Machine-learning estimates, not calculations

diamond cubic Si in Fd-3m, vanadium (V, which isn't a vacancy) on Si's site next to interstitial Na by ML-estimated HSE06 => complex binding energy (vanadium$_{Si}^{0}$ + Na$_{i}^{+}$ -> (vanadium$_{Si}$-Na$_{i}$)$^{+}$, > 0 is attractive) 0.27 eV
4H-SiC, H_i defect and Zn on the Si sublattice on neighbouring sites by ML-predicted HSE06 => binding energy (positive if they attract) (Zn_Si(-1) + H_i(+1) → Zn_Si–H_i(0)) 1.68 eV